Estimates only: a machine-learned model predicted what each named method would give, and no value below is a calculation or measurement. Some random noise has been added.

Note on an extra nickel atom between lattice sites at the plane of contact between TiGa3 and Si(001) (remark: an idealized interface): dopant segregation energy with estimated r²SCAN is about -1.2 eV.
In estimated HSE06, the binding energy (positive means attraction) for neutral defects associated with the vacancy–Sn complex (V(Hf)–Sn(Hf)) in hafnon (HfSiO4) is 0.1 eV.
With the estimated HSE06 functional, the Eb (energy cost of separating the pair) for neutral defects for the Te_{Ge}–Mn_{Ge} complex in diamond-cubic Ge (Fd-3m) works out to 2.29 eV.
According to estimated r²SCAN, the work of adhesion (energy per area to part the interface into relaxed surfaces, leaving the impurity where the energy is lower) for an overlayer of Re(0001) on wurtzite-structured ZnO(10-10) with a sheet density of 6.0e14 chlorine atoms per cm² at the buried interface (remark: not checked against measurements) equals 0.1 J/m2.
